# A fitted model's guesses for real and hypothetical materials (not first-principles results)

Crystal; Space group; Theory; Net moment [μB per atom]
SnSe7; Cc; ML-r2SCAN+rVV10; 0.000
triclinic Pb₄Fe₃InO₄(AcO₃)₄; P1̄; ML-r2SCAN+U+rVV10; 0.001